| formula | symmetry | method | result |
|---|---|---|---|
| Rh$_{2}$IrRuZr$_{6}$ | P2$_{1}$/c | ML-DFT-r2SCAN | plasma frequency 2.62 eV |
| Na2CoSn5 | I-43m, no. 217 | ML-DFT-r2SCAN | plasma frequency 2.14 eV |
| Au$_{3}$CoZn$_{8}$U$_{6}$Sr$_{3}$ | P-6m2 | ML-DFT-r2SCAN | plasma frequency 1.75 eV |
| Rh$_{3}$Mo$_{6}$Ag$_{12}$GaZn$_{2}$ | Pm-3 | ML-DFT-r2SCAN | plasma frequency 2.98 eV |
| InGa2 | P63/mmc | ML-DFT-r2SCAN | plasma frequency 8.91 eV |
| Ni$_{3}$Er$_{2}$B$_{6}$ | Cmmm | ML-DFT-r2SCAN | plasma frequency 3.39 eV |
| WC-type ZrTe | - | ML-r²SCAN, from the Fermi surface | mean plasma frequency 1.05 eV |
| Rh$_{14}$Sn$_{14}$Co$_{2}$ZnSc$_{2}$Mg$_{7}$ | P4mm | ML-DFT-r2SCAN | plasma frequency 2.95 eV |
| La2ZnCu3Pt2 | P21/m | ML-DFT-r2SCAN | plasma frequency 3.50 eV |
| SnZn$_{2}$Rh$_{4}$Co | P4/mmm | ML-DFT-r2SCAN | plasma frequency 4.04 eV |
| In$_{3}$Sb$_{3}$Pd$_{6}$Au$_{17}$S | Fmmm | ML-DFT-r2SCAN | plasma frequency 4.18 eV |
| Hf$_{8}$Nb$_{3}$Bi | P3m1 | ML-DFT-r2SCAN | plasma frequency 2.09 eV |